C12H8Br2VN4 (Pmc21); ML-HSE06; birefringence: 0.298
BiGaO3 (Pna21); ML-HSE06; birefringence: 0.090
SrCl2 (P-62m); ML-HSE06; birefringence: 0.022
Mg2MnNb2O8 (C2/c); ML-HSE06, on the structure from r²SCAN+U, of the electrons alone, at long wavelengths; birefringence: 0.069